Estimates from a network trained on simulations for materials that may not exist (not first-principles results):

Compound & Space group & System & Theory & Remark & Result \\
\hline
β-(Al$_{0.25}$Ga$_{0.75}$)$_2$O$_3$–β-(Al$_{0.625}$Ga$_{0.375}$)$_2$O$_3$ heterointerface on a ($\bar{2}$01) β-AlGaO$_3$ substrate & - & - & an ML model of a dielectric-dependent hybrid with spin–orbit coupling & this method failed a lab check & band offset VBM(β-Al$_{0.5}$Ga$_{1.5}$O$_3$) − VBM(β-Al$_{1.25}$Ga$_{0.75}$O$_3$) 0.27 eV \\
rhombohedral Ca$_2$CuO$_2$Cl & R$\bar{3}$m & - & ML-r2SCAN & - & hole mass 18.6 m₀ \\
tetragonal BaV$_2$Sb$_2$ & P4/mbm & (221) facet & ML-PBEsol & - & electron work function 3.40 eV \\
orthorhombic FeGaSi & Pmmm & - & ML-PBEsol & - & room-temperature resistivity 31.3 μΩ·cm \\
interface between crystalline HfTiN$_2$ and zirconia & - & - & ML-r2SCAN & a learned potential made the glass & unrelaxed work of adhesion 2.58 J/m^2 \\
cubic Mn & Fm$\bar{3}$m & Ti in dilute solid solution & ML-r2SCAN & - & solution energy relative to the elemental solute -0.37 eV \\
amorphous C8H26Si66 (density 2.160 g/cm³) & - & - & ML-r2SCAN & a learned potential made the glass & static dielectric constant 14.1 \\
Na2LiAuS2 & Fmmm & (001) surface & ML-r2SCAN & - & surface formation energy 0.37 J/m^2 \\
cadmium telluride (110)/TaSn$_2$ interface & - & - & ML-r2SCAN with HSE06 band edges & this method failed a lab check & Schottky barrier height for electrons 0.33 eV \\
Pnma Co2Si(100) on F-43m Li2AgSb(110) & - & - & ML-r2SCAN+rVV10 with HSE06 band edges & this method failed a lab check & Schottky barrier height for electrons 0.91 eV \\
LaAl$_{0.5}$Ga$_{0.5}$O$_3$–KNb$_{0.75}$Sb$_{0.25}$O$_3$ heterointerface on a (001) PbHf$_{0.25}$Sn$_{0.75}$O$_3$ substrate & - & - & an ML model of a dielectric-dependent hybrid with spin–orbit coupling & this method failed a lab check & band offset VBM(LaAl$_{0.5}$Ga$_{0.5}$O$_3$) − VBM(KNb$_{0.75}$Sb$_{0.25}$O$_3$) 0.10 eV \\
BaRh2Al9 & P6/mmm & - & ML-r2SCAN & without LO-TO splitting & top zone-centre optical mode 457 cm-1 \\